Machine-learning estimates for materials that may not exist (not simulated directly).

Calculations on a (310)-oriented Mn7Al8VNi16 surface [Cmc21, #36] with ML-RPBE yield an adsorption energy of S by RPBE of -2.21 eV. With ML-r²SCAN, we obtain for Al2AgCuO2Te2 [P212121, #19] a formation energy of -1.38 eV per atom. With ML-r²SCAN, we obtain for silver hexachlororhenate (Ag2ReCl6) [P-3, #147] a predicted band gap of 1.58 eV. With ML-r²SCAN, we obtain for Cs2Sc(HPO3)2Cl [P-3m1, #164] (remark: without LO-TO splitting) a highest zone-center phonon of 2373 cm⁻¹. With ML-r2SCAN+rVV10, we obtain for Ba3SrSb2Te7S9 [R3m] (remark: without LO-TO splitting) a highest zone-center phonon of 336 cm⁻¹. Calculations on Bi12GeO20 (110) grown on Ti2GaC (0001) with ML-r2SCAN+rVV10 (remark: this method failed a lab check) yield a work of separation of 4.53 J/m². Calculations on Bi9InZr2 [P4/mmm] with ML-r²SCAN yield a formation energy of -0.11 eV per atom. Calculations on Cu2FeInSe4 [P-4m2, #115] with ML-r²SCAN yield an electronic permittivity by r2SCAN of 12.3.